Estimates for ideal, clean interfaces

[surrogate r2SCAN+rVV10] film of Cu(100) on LaMg3(110): work of separation per unit area = 2.6 J m⁻²
[surrogate r2SCAN+rVV10] Pm-3m Ca3SnO(100) on P63/mmc BaNiO3(11-20): work of separation per unit area = 1.7 J m⁻²
[surrogate r2SCAN+rVV10] film of CaUO4(01-12) on Y3TaO7(110): work of separation per unit area = 1.8 J m⁻²
[surrogate r2SCAN+rVV10] film of Ca(100) on Nb3Se4(10-10): work of separation per unit area = 1.5 J m⁻²
[surrogate r2SCAN+rVV10] film of NaH(100) on PbS(100): work of separation per unit area = 0.3 J m⁻²
[surrogate r2SCAN+rVV10] Pm-3m MgPd(110) on Pm-3n W(110): work of separation per unit area = 3.4 J m⁻²
[surrogate r2SCAN+rVV10] R-3m Pt2Te3(0001) on Imma BaPbO3(110) (remark: this method failed a lab check: work of separation): work of separation per unit area = 0.8 J m⁻²
[surrogate r2SCAN+rVV10] Pm-3m FeRh(110) on P42/mnm MgF2(110) (remark: this method failed a lab check: work of separation): work of separation per unit area = 0.7 J m⁻²
[surrogate r2SCAN+rVV10] film of Ti2GaC(0001) on GeSb2Te4(0001) (remark: this method failed a lab check: work of separation): work of separation per unit area = 2.4 J m⁻²
[surrogate r2SCAN+rVV10] film of LaH2(110) on perovskite CaSnO3(100) (remark: this method failed a lab check: work of separation): work of separation per unit area = 2.5 J m⁻²
[surrogate r2SCAN+rVV10] film of CuS(0001) on IrGe4(0001): work of separation per unit area = 1.4 J m⁻²
[surrogate r2SCAN+rVV10] film of NdPt2(111) on Ta4AlC3(0001): work of separation per unit area = 3.9 J m⁻²
[surrogate r2SCAN+rVV10] film of α-W(110) on W2C(111): work of separation per unit area = 5.3 J m⁻²
[surrogate r2SCAN+rVV10] film of InGaO3(0001) on CsAgO(101): work of separation per unit area = 1.3 J m⁻²
[surrogate r2SCAN+rVV10] film of Nb3Au(110) on Lu(0001): work of separation per unit area = 3.7 J m⁻²
[surrogate r2SCAN+rVV10] film of Ti3SiC2(0001) on In6WO12(0001) (remark: this method failed a lab check: work of separation): work of separation per unit area = 3.8 J m⁻²
[surrogate r2SCAN+rVV10] film of LaMg3(111) on Rb2Te(111) (remark: this method failed a lab check: work of separation): work of separation per unit area = 0.5 J m⁻²
[surrogate r2SCAN+rVV10] film of MgB2(10-11) on Te(10-10) (remark: this method failed a lab check: work of separation): work of separation per unit area = 1.4 J m⁻²
[surrogate r2SCAN+rVV10] film of ZrRu(100) on Zr2Si(001): work of separation per unit area = 5.4 J m⁻²
[surrogate r2SCAN+rVV10] film of VIr3(110) on BeSe(110) (remark: this method failed a lab check: work of separation): work of separation per unit area = 2.1 J m⁻²
[surrogate r2SCAN+rVV10] I4/mmm TiH2(101) on Cmc21 MoP2(021): work of separation per unit area = 2.5 J m⁻²
[surrogate r2SCAN+rVV10] W-terminated W2B(001) (CuAl2 structure)/Rh(111) interface (remark: this method has passed no lab check, and failed one on pairs that react): interface separation energy = 6.3 J m⁻²
[surrogate r2SCAN+rVV10] film of Sr(10-10) on Ni2Si(101): work of separation per unit area = 2.2 J m⁻²
[surrogate r2SCAN+rVV10] film of HfB12(111) on TaB2(0001): work of separation per unit area = 7.4 J m⁻²